Rough figures, taken from calculations and perturbed at random

[approximate HSE06] alpha-Al2O3 [R-3c], one Cl atom in place of a host O atom paired with the Cl_O substitutional defect at nearest-neighbour distance: defect-pair binding energy for Cl_O(+1) + Cl_O(+1) → Cl_O–Cl_O(+2) = 0.32 eV
[approximate HSE06] monoclinic HfO2, substitutional Lu on the Hf site directly beside Si substituting for Hf: pair binding energy (Lu_Hf(-1) + Si_Hf(0) → Lu_Hf–Si_Hf(-1)) = 0.73 eV
[approximate HSE06] 3C-SiC, substitutional B on the Si site adjacent to the B-on-C substitution: energy released by the reaction B_C(-1) + B_Si(-1) → B_C–B_Si(-2) = -0.87 eV
[approximate r2SCAN] GaN, interstitially diffusing Pt in charge state 0, wurtzite: diffusion barrier (within the (0 0 1) plane) = 1.42 eV
[approximate HSE06] monoclinic ZrO2 [P21/c], nearest-neighbour configuration of one Al atom in place of a host Zr atom and the H_i defect: neutral-state association energy = 5.09 eV